Crystal & Symmetry & Theory & Predicted band gap in the presence of spin-orbit coupling [eV] \\
\hline
La12Y6In3Bi2Sb4 & Cm & ML-r2SCAN & 0.00 \\
hafnium lanthanum phosphide (Hf4LaP) & I422 & ML-r2SCAN & 0.00 \\